Surrogate-model predictions

| formula | space group | system | method | result |
|---|---|---|---|---|
| quartz (SiO₂) | No. 154 | Sc–B complex (ScSi–BSi) | ML-estimated DFT-HSE06 | binding energy Eb (energy cost of separating the pair) for EF at the VBM 1.3 eV |
| m-HfO₂ | - | F–Cd complex (FO–CdHf) | ML-estimated DFT-HSE06 | binding energy Eb (energy cost of separating the pair) for EF at the CBM 0.79 eV |
| zinc-blende InP | No. 216 | Zn–Re complex (ZnIn–ReIn) | ML-estimated DFT-HSE06 | binding energy Eb (energy cost of separating the pair) for Re_In⁺ + Zn_In⁻ → (Re_In-Zn_In)⁰ 0.31 eV |
| zinc-blende GaAs | F-43m | Fe on Ga's site next to Sr on Ga's site | ML-estimated DFT-HSE06 | binding energy Eb (energy cost of separating the pair) for Fe_Ga⁰ + Sr_Ga⁺ → (Fe_Ga-Sr_Ga)⁺ 0.3 eV |
| beta-Ga₂O₃ | No. 12 | Be–W complex (Beᵢ–W_Ga) | surrogate DFT-HSE06 | binding energy Eb (energy cost of separating the pair) for EF at the CBM 0.45 eV |
| zinc-blende SiGe | F-43m | vacancy of Ge next to interstitial Li, an ordered alloy | ML-DFT-HSE06 | binding energy Eb (energy cost of separating the pair) for neutral defects 1.61 eV |
| diamond cubic Si | No. 227 | defect pair of the vanadium interstitial and the Li interstitial | ML-DFT-HSE06 | binding energy Eb (energy cost of separating the pair) for Liᵢ⁺ + vanadiumᵢ⁰ → (Liᵢ-vanadiumᵢ)⁺ 0.4 eV |
| wurtzite GaN | - | Sc–Ba complex (ScGa–BaGa) | ML-predicted DFT-HSE06 | binding energy Eb (energy cost of separating the pair) for Ba_Ga⁻ + Sc_Ga⁰ → (Ba_Ga-Sc_Ga)⁻ 0.08 eV |
| 4H-SiC | P63mc | N on C's site next to Sn on Si's site | surrogate DFT-HSE06 | binding energy Eb (energy cost of separating the pair) for neutral defects 0.26 eV |
| C | Fd-3m | interstitial Cu next to interstitial Fe | ML-predicted DFT-HSE06 | binding energy Eb (energy cost of separating the pair) for Cuᵢ⁰ + Feᵢ⁰ → (Cuᵢ-Feᵢ)⁰ 2.15 eV |
| α-Al₂O₃ | - | Te–Sb complex (TeO–SbAl) | ML-estimated DFT-HSE06 | binding energy Eb (energy cost of separating the pair) for Sb_Al²⁺ + Te_O²⁺ → (Sb_Al-Te_O)⁴⁺ -1.03 eV |
| cubic CaF₂ | - | Be–Mg complex (Beᵢ–Mg_Ca) | ML-DFT-HSE06 | binding energy Eb (energy cost of separating the pair) for Mg_Ca⁰ + Beᵢ⁰ → (Mg_Ca-Beᵢ)⁰ 0.55 eV |
| BN | No. 216 | Sn–O complex (SnB–ON) | ML-DFT-HSE06 | binding energy Eb (energy cost of separating the pair) for EF at the CBM 3.39 eV |
| CuAu-type InGaAs₂ | - | Cu–Ta complex (Cuᵢ–Ta_In), ordered alloy | surrogate DFT-HSE06 | binding energy Eb (energy cost of separating the pair) for Ta_In²⁺ + Cuᵢ⁺ → (Ta_In-Cuᵢ)³⁺ -0.48 eV |
| tungstenite (WS₂) | No. 194 | Si–Ga complex (SiW–GaW) | estimated DFT-HSE06 | binding energy Eb (energy cost of separating the pair) for EF at the VBM 0.36 eV |